Within ML-r2SCAN+rVV10, amorphous B71H21Ta8 at 1.953 g/cm³ (remark: a learned potential made the glass) is found to have a modulus of elasticity of 199 GPa. Within ML-r2SCAN, the Mg<sub>3</sub>La/GaN(10-10) interface is found to have a γ<sub>int</sub> of -0.3 J/m². Within ML-r2SCAN, the (121) orthorhombic Sr<sub>3</sub>Zn<sub>2</sub>PbW<sub>2</sub>O<sub>12</sub> surface in Ibam (from the bulk band edges) is found to have a valence band maximum below the vacuum level of 6.2 eV. Within ML-r2SCAN+rVV10, the Va<sub>Pd</sub><sup>0</sup> defect in triclinic CsPd<sub>15</sub>BS<sub>2</sub> in P1 (Pd-rich growth conditions) is found to have an E<sub>form</sub> of 0.7 eV.